Learned estimates of DFT results for real and hypothetical materials

ML-PBEsol gives monoclinic BeSc6Se5 [C2/m] a resistivity ρ at 300 K of 30 μΩ·cm. ML-r2SCAN+D3 gives amorphous Sb17As12Se71 (remark: a learned potential made the glass) an estimated gap without tail states of 1.2 eV. ML-HSE06 gives tetragonal HgFr2Cl2F2 [I4/m] an estimated band gap of 4.1 eV. ML-r2SCAN predicts that tetragonal Ir15Zn5Ta4Hf6 [P4/mmm] has an E_f of -0.8 eV atom⁻¹. ML-HSE06 predicts that a H interstitial defect (H_i) in triclinic Nb2Se9 [P-1] (remark: further charges may be stable) has an E(1-/0) - E_VBM of 0.6 eV. ML-r2SCAN+rVV10 with HSE06 band edges predicts that a Cmce gallium(100)/R-3m KSmS2(10-14) Schottky contact, coincidence cell 2 (remark: this method failed a lab check; 4f levels left out) has an n-type Schottky barrier of 0.9 eV. ML-r2SCAN+rVV10 predicts that the 1L-BiOCl/ruthenium(10-10) interface has an unrelaxed work of separation W_sep of 0.7 J/m². an ML model of a dielectric-dependent hybrid + SOC predicts that β-Al1.5In0.25Ga0.25O3/β-Al0.75In0.5Ga0.75O3 on β-Al1.25Ga0.75O3(010) (remark: this method failed a lab check) has a conduction band discontinuity ΔEc (positive if higher in β-Al0.75In0.5Ga0.75O3) of -1.1 eV. ML-r2SCAN+rVV10 predicts that the Al-terminated Ti2AlC(0001) (211 MAX structure)–gallium(010) interface (remark: this method failed a lab check) has a reversible work per unit area to separate the interface into two free surfaces of 2.1 J/m². ML-r2SCAN and HSE06 gives tetragonal Mg2Sr3O4F2 [I4/mmm] an electronic contribution to the dielectric constant of 2.9. ML-r2SCAN+rVV10 with HSE06 band edges gives the 1L-h-BN/iridium oxide (110) interface (remark: this method failed a lab check) an n-type Schottky barrier of 4.0 eV. ML-r2SCAN gives orthorhombic IrGe2 [Pnnm] an estimated band gap of 0.0 eV. ML-r2SCAN+U gives triclinic V3LiO3F7 [P-1] a hole mass of 11 m_e. ML-r2SCAN gives the (01-11) surface of GeO2 [P3221] an ionization potential (IP) of 8.3 eV. ML-r2SCAN gives YV in contact with a-ZrO2 (remark: a learned potential made the glass) an unrelaxed work of separation of 4.2 J/m². ML-HSE06 + SOC predicts that GaAs0.5625Sb0.4375/GaAs0.9375Sb0.0625 on AlSb(110) (remark: this method failed a lab check) has a valence band discontinuity ΔEv (positive if higher in GaAs0.5625Sb0.4375) of 0.1 eV. ML-r2SCAN predicts that cubic AgAlRbCsCl3F3 [Fm-3m] has an isotope-pure κph at T = 300 K, averaged over directions (BTE, r2SCAN) of 0.6 W/mK. ML-r2SCAN gives monoclinic Au4Pt4SnInSr6 [C2] a mean linear CTE at 300 K of 15 ×10⁻⁶ K⁻¹. ML-r2SCAN gives VCo2Ga/aluminum phosphide (001) an interfacial energy per unit area (γ_int) of 1.6 J/m². ML-r2SCAN gives orthorhombic SnMnHf [Pnma] an estimated band gap of 0.0 eV. ML-r2SCAN on a learned potential's paths gives migration of the Nd vacancy in cubic Sc4NdSb12 [Im-3] (path: the easiest) a diffusion energy barrier of 2.7 eV. ML-r2SCAN gives the (10-17) surface of CuNiO2 [R-3m] an E_surf of 1.2 J/m². an ML model of a learned potential predicts that non-crystalline gallium silicon scandium oxynitride (Ga0.41Si0.38Sc0.21O1.167N0.349) has a mass density (ρ) of 3.5 g/cm³. ML-r2SCAN gives triclinic Ga2Pr2La2Sr6O15 [P-1] a high-frequency dielectric constant ε∞ (r2SCAN) of 3.8.